We used a machine-learned model to estimate what the named method would give for every value below; these are not calculations or measurements. Some random noise has been added.

This section concerns the Ge_Mg-Co_Mg complex in rock-salt magnesium oxide, whose association energy for neutral pair from neutral constituents (positive if bound) in ML-estimated HSE is about 1.5 eV.
With ML-estimated HSE, the pairing energy for neutral defects (isolated defects minus complex) for a defect pair of a F interstitial and a Pt interstitial in cubic cadmium telluride is about 1.33 eV.
In this work, the pairing energy (positive means attraction) for neutral defects for the complex formed by a vanadium-for-tungsten substitution and interstitial zinc in 2H-Se₂W at the ML-estimated HSE level is about 1.8 eV.
We report the ML-estimated HSE Eb (neutral defects, positive if bound) for La on In's site next to interstitial Zr in bixbyite In2O3 (Ia-3) as -0.45 eV.
Note on the (Br_Se–Moᵢ) defect complex in 2H-tungsten(IV) selenide: binding energy Eb for neutral defects (positive if bound) with ML-estimated HSE is 0.90 eV.
Applied to Te on C's site next to interstitial Sc in C (Fd-3m), ML-estimated HSE gives the binding energy E_b (neutral defects, energy released on pairing) as about 2.6 eV.
Going by ML-estimated HSE, the pair binding energy (> 0 is attractive) for neutral defects for the (O_i + Pd_i) complex in alpha-aluminum oxide should be about 3.2 eV.
The ML-estimated HSE result for the defect-pair binding energy of an added Mn atom on top of the layer paired with a single S vacancy at nearest-neighbour distance in single-layer MoS₂ (remark: all defects neutral) is 2.9 eV.
The entry for a vacancy of Ti next to interstitial F in rutile TiO2 (P42/mnm) records the ML-estimated HSE binding energy (positive if they attract) (between neutral defects) as 2.38 eV.
Going by ML-estimated HSE, the binding energy (positive if they attract) (between neutral defects) for a vacancy of Cd next to C on Cd's site in zinc-blende CdTe (F-43m) should be about 1.45 eV.
In the ML-estimated HSE description of a vacancy of Ce next to Pd on Ce's site in ceria (CeO2) (Fm-3m), the binding energy (positive if they attract) (between neutral defects) is about -0.18 eV.
This section concerns As on O's site next to interstitial W in wurtzite BeO (P63mc), whose association energy for neutral defects (isolated defects minus complex) in ML-estimated HSE is about 6.9 eV.
At the ML-estimated HSE level, the binding energy (positive if they attract) (between neutral defects) for the (S<sub>C</sub>–B<sub>i</sub>) defect complex in zinc-blende SiC is about -0.2 eV.
Based on ML-estimated HSE, the E_b (neutral defects, positive = bound) for the Ru-As pair (Ru_i–As_O) in A-lanthanum oxide is estimated at 3.2 eV.
